# ML estimates (not first-principles results)

Q: What does ML-DFT-r2SCAN give for a-SiO₂/a-HfO₂ (oxide layer: 75% Mo + 25% Al) (remark: a learned potential made the glass; this method failed a lab check; the HfO2 is largely crystalline)?
A: The threshold shift is -0.076 V.

Q: What does ML-r2SCAN, without spin-orbit coupling, over all directions give for NaBiCl₄ (No. 13)?
A: The mean electron effective mass is 1.30 m_e.

Q: What does ML-DFT-r2SCAN give for boron arsenide (110) covered by hafnium carbide?
A: The interface energy is 1.12 J/m².

Q: What does ML-r2SCAN+rVV10 give for SbOs₂Br₄F₇ (No. 65)?
A: The hole mass is 2.33 m_e.

Q: What does an ML model of a learned potential give for a-Sb₈₂S₁₁Ga₇?
A: The density is 5.66 g/cm³.

Q: What does ML-r2SCAN+rVV10 give for a dilute Bi dopant in P (No. 166)?
A: The heat of solution from its element is 1.49 eV.

Q: What does ML-r2SCAN+rVV10 give for cobalt aluminide (110) deposited on palladium silicide (10−11) (remark: this method failed a lab check)?
A: The work of separation is 2.97 J/m².

Q: What does ML-HSE06 + spin-orbit coupling give for MgS0.6875Se0.3125/Si0.53125Ge0.46875 on Si(001) (remark: this method failed a lab check)?
A: The electron barrier from the first layer into the second is -0.32 eV.

Q: What does ML-r2SCAN+rVV10 with HSE06 band edges give for 1L-Bi₂Te₃/lead(100) (remark: this method failed a lab check)?
A: The electron barrier is -0.73 eV.

Q: What does ML-r2SCAN+rVV10 with HSE06 band edges give for Fm-3m Cu(111) on F-43m AlAs(110) (remark: this method failed a lab check)?
A: The electron barrier is 0.78 eV.

Task: estimate the ML-r2SCAN+rVV10 with HSE06 band edges result for lead(111) deposited on bismuth oxychloride (001).
Answer: electron barrier -0.15 eV

Q: What does ML-DFT-r2SCAN give for YAg₄In (No. 216)?
A: The estimated band gap is 0.00 eV.

Q: What does ML-HSE06 + spin-orbit coupling give for the interface of In₀.₁₂₅Ga₀.₈₇₅P with Si₀.₆₈₇₅Ge₀.₁₈₇₅Sn₀.₁₂₅, coherently strained to (110)-oriented GaAs (remark: this method failed a lab check)?
A: The hole barrier from the first layer into the second is -0.56 eV.

Q: What does ML-HSEsol give for InMoS₃ (No. 161)?
A: The estimated band gap is 1.18 eV.

Task: estimate the ML-r2SCAN with HSE06's shift result for a-In₂O₃-GeO₂ (molar ratio 52.7:47.3) (remark: a learned potential made the glass; this method failed a lab check).
Answer: estimated Tauc gap 2.46 eV

Task: estimate the ML-DFT-r2SCAN result for PbSb4O7 (P2).
Answer: mean electron effective mass 1.07 m_e